Estimates, from a fitted model

For each compound: ML-estimated average atomic volume [Å³]; ML-estimated indentation hardness [GPa]; ML-estimated bulk modulus [GPa]
CTeNO2F3: 14.80, 1.72, 14.3
GaK2H2OF5: 13.01, 1.70, 29.3
ScC2.8As1.2NO10: 15.69, 3.56, 31.6
Eu4B2N5: 15.40, 7.5, 99
KSb2Fe2: 24.1, 2.45, 34.4
Ga4LiH6N2O (Pca21): 11.93, 3.12, 28.4
C8H17BrF2O8Os2: 10.59, 1.71, 14.7
B2O8Pb2Si: 11.76, 7.2, 92
Ba2MnO4: 15.75, 5.5, 89
Zn2GaBO5: 10.70, 8.2, 144
KAlMo2O8: 15.67, 4.78, 32.7
GeCu3N: 12.40, 4.82, 124
MnCl4C6Br2N2: 21.5, 1.31, 11.6
LaGe2Os2: 18.61, 6.1, 139
H7O6BrNCl: 11.14, 0.220, 15.9
Ag5GaSe4: 22.4, 0.94, 48.6
EuBa2O6Se: 15.09, 6.8, 107
KSr2N15 (Pnma): 15.07, 1.93, 33.6
Rb1.98K0.02Ga2B2O7: 14.93, 5.1, 50.0
Mo0.97Nb0.03Se2: 20.1, 3.68, 45.6
PdPb4 (Im-3m): 26.2, 1.07, 53
Sc2SrP4Se2O18: 13.76, 6.2, 52
Au2MnNa6C4N6 (C2/c): 17.66, 1.92, 30.6
CdNbNaO4: 12.86, 4.85, 103